Surrogate-model predictions

P-6m2 WN(0001) on P21/m ZrTe3(001) by ML-r2SCAN+rVV10 → interfacial work of separation 1.59 J/m^2
P63/mmc Mo2GaC(10-12) on P63/mmc GaS(0001) by ML-r2SCAN+rVV10 (remark: this method failed a lab check: work of separation) → interfacial work of separation 0.75 J/m^2
γ′-Cu3Al (100) on a body-centered tetragonal In (101) substrate by ML-r2SCAN+rVV10 → interfacial work of separation 1.64 J/m^2
Pbcn Mo2C(010) on Fd-3m LaRu2(111) by ML-r2SCAN+rVV10 → interfacial work of separation 3.71 J/m^2
orthorhombic Ta5B6 (111) on a bcc Mo (110) substrate by ML-r2SCAN+rVV10 → interfacial work of separation 4.8 J/m^2
Ta (110) bonded to KMgF3 (110) by ML-r2SCAN+rVV10 (remark: this method failed a lab check: a work of adhesion's change between two substrates) → interfacial work of separation 0.79 J/m^2
tetragonal Zr3GeO8 (001) on a cubic KHgF3 (100) substrate by ML-r2SCAN+rVV10 → interfacial work of separation 1.33 J/m^2
monoclinic Nb2Se (001) on a rhombohedral InGaZnO4 (11-20) substrate by ML-r2SCAN+rVV10 (remark: this method failed a lab check: work of separation) → interfacial work of separation 1.19 J/m^2
tetragonal Ti3Ge (110) on a delafossite CuCrO2 (11-20) substrate by ML-r2SCAN+rVV10 (remark: this method failed a lab check: work of separation) → interfacial work of separation 2.66 J/m^2
cubic TaC (100) on an orthorhombic CoGe2 (110) substrate by ML-r2SCAN+rVV10 → interfacial work of separation 2.35 J/m^2
orthorhombic Pd2B (010) on a L12 NbRh3 (100) substrate by ML-r2SCAN+rVV10 → interfacial work of separation 4.02 J/m^2
orthorhombic Ag3Sn (021) on a cubic GaN (110) substrate by ML-r2SCAN+rVV10 (remark: this method failed a lab check: work of separation) → interfacial work of separation 1.23 J/m^2
Fm-3m LuS(100) on Pm-3m BaSnO3(100) by ML-r2SCAN+rVV10 (remark: this method failed a lab check: work of separation) → interfacial work of separation 3.1 J/m^2
Fm-3m Co(100) on P42/mnm V8N(100) by ML-r2SCAN+rVV10 → interfacial work of separation 5.99 J/m^2
fluorite-type HgF2 (110) on an orthorhombic InGaN2 (100) [wurtzite (11-20)] substrate by ML-r2SCAN+rVV10 → interfacial work of separation 1.77 J/m^2
P63/mmc Dy(10-11) on P63/mmc Sr(0001) by ML-r2SCAN+rVV10 → interfacial work of separation 1.23 J/m^2